Estimates from a network trained on simulations for materials that may not exist (not first-principles results)

We ran ML-r²SCAN+rVV10 on a neutral silver monovacancy (V_Ag) in ordered AgGa0.5In0.5S2 [I-4, No. 82] (Ag-rich conditions) and found that its formation energy is 0.95 eV.
When Lu3InO [Pm-3m, No. 221] is calculated with ML-DFT (r2SCAN) (remark: without LO-TO splitting), the highest zone-center phonon is 366 cm-1.
When Ti4TaN4 [I4/m, No. 87] is calculated with ML-DFT (r2SCAN), the resistivity at 300 K is 35.6 μΩ cm.
When Bi3RuNb12O36 [P1, No. 1] is calculated with ML-DFT (r2SCAN), the formation energy is -2.57 eV/atom.
We ran ML-r²SCAN+U on NiCoGeO4 [Imma, No. 74] (remark: without LO-TO splitting) and found that its highest zone-center phonon is 739 cm-1.
When Rh in Cu at 900 K is calculated with ML-DFT (r2SCAN), the free energy of segregation to grain boundaries is -0.13 eV.
When Cs6PtGa4S10 [P-1] is calculated with ML-DFT (r2SCAN), the estimated band gap is 2.42 eV.
We ran ML-HSE06 + SOC on the interface of GaSb0.3125As0.6875 with Al0.75Ga0.25As0.125P0.875 grown on GaAs(001) (remark: this method failed a lab check) and found that its electron barrier from the first layer into the second is -0.24 eV.
We ran an ML model of a dielectric-dependent hybrid + SOC on the interface of SrSnO3 with KSb0.75Ta0.25O3 grown on Sr0.5Pb0.5Hf0.75Ge0.25O3(001) (remark: this method failed a lab check) and found that its hole barrier from the first layer into the second is -0.25 eV.
We ran ML-HSE06 + SOC on the interface of MgSe0.0625S0.9375 with GaSb0.6875P0.3125 grown on InP(001) (remark: this method failed a lab check) and found that its hole barrier from the first layer into the second is -2.39 eV.
When a silver interstitial (Ag_i) in Ag3TaSe4 [P-43m, No. 215] is calculated with ML-DD-RSH-CAM (remark: further charges may be stable), the transition level above valence band (+1/0) is 2.41 eV.
We ran ML-r²SCAN+rVV10 on a single P ↔ Mo site swap in Mo2Sb3P2 [P3m1, No. 156] (charge: 0) and found that its energy to exchange two nearby atoms is 3.98 eV.
We ran ML-DFT (r2SCAN) on Ag2V3S6 [P63/mmc, No. 194] and found that its bulk modulus is 70 GPa.
We ran ML-DFT (r2SCAN) on a-HfSiO4 with a V3Ni overlayer (remark: a learned potential made the glass; this method failed a lab check) and found that its effective work function is 4.19 eV.
We ran ML-DFT (r2SCAN) on Pd4Li7MgCo4 [P-43m, No. 215] and found that its estimated band gap is 0.00 eV.
When a single Pt ↔ Ru site swap in Ca2PtRu3C4 [P-4m2, No. 115] (charge: 0) is calculated with ML-DFT (r2SCAN), the energy to exchange two nearby atoms is 0.36 eV.
We ran ML-DFT (r2SCAN) on the (111) surface of Mn5O8 [C2/m] and found that its ionization potential is 5.74 eV.
We ran ML-r²SCAN+rVV10 on amorphous Ti0.76Al0.24O1.611N0.179 (remark: a learned potential made the glass) and found that its formation energy is -3.10 eV/atom.
When RuSi(100) [P213] deposited on GaSb(110) [F-43m] is calculated with ML-r²SCAN+rVV10 (remark: this method failed a lab check), the work of separation is 1.83 J/m².
We ran ML-r²SCAN+rVV10 on amorphous Zr0.4La0.29Mg0.23Hf0.08O1.349N0.184 (remark: a learned potential made the glass) and found that its Young's modulus is 112 GPa.
When MnNb2Tl8NiO12 [R-3, No. 148] is calculated with ML-hybrid DFT (HSE06), the estimated band gap is 2.04 eV.
We ran ML-r²SCAN+rVV10 on Hg5Te4O [R3m, No. 160] and found that its bulk modulus is 44.3 GPa.
We ran ML-hybrid DFT (HSE06) on an oxygen substitutional on phosphorus (O_P) in ordered In0.5Al0.5P [I-42d, No. 122] (remark: further charges may be stable) and found that its transition level above valence band (+1/0) is 1.33 eV.
When amorphous Si94Al6 oxynitride with 31% N is calculated with ML-DFT (r2SCAN) (remark: a learned potential made the glass), the estimated gap with tail states is 3.84 eV.
When LaCN2 [P2, No. 3] is calculated with ML-DD-RSH-CAM, the estimated band gap is 2.41 eV.
When Mg(10-10)/single-layer WS2 is calculated with ML-r²SCAN+rVV10, the unrelaxed work of separation is 0.50 J/m².
We ran ML-DFT (r2SCAN) on Li6NO5I [C2, No. 5] (remark: without LO-TO splitting) and found that its highest zone-center phonon is 1266 cm-1.
We ran ML-r²SCAN+rVV10 on In3Ga9Sb4As8 [P-3m1, No. 164] and found that its shear modulus is 36.1 GPa.
When Ba3Ga2Ge4 [C2/m] is calculated with ML-DFT (r2SCAN), the shear modulus is 33.6 GPa.
We ran ML-r²SCAN+rVV10 with HSE06 band edges on Cd(0001) on SrF2(111) (fluorite structure) and found that its electron barrier is 3.25 eV.
When Fe2GaSi [P4/mmm, No. 123] is calculated with ML-DFT (r2SCAN), the mean linear thermal expansion at 300 K is 10.1 ppm/K.
When Mn solute in Cu at 450 K is calculated with ML-DFT (r2SCAN), the free energy of segregation to grain boundaries is -0.24 eV.